monoclinic KSbS2 [P2/c, monoclinic], O substitutional on S (OS), in the growth environment that most promotes this defect by ML-r2SCAN+rVV10 with HSE06 band edges (remark: further charges may be stable) -> formation energy with the Fermi level at midgap 0.53 eV
ZnWO3F2 [Cmcm], In on Zn's site, in the growth that favours it most by ML-r2SCAN with HSE06 band edges (remark: further charges may be stable) -> formation energy with the Fermi level at midgap -0.84 eV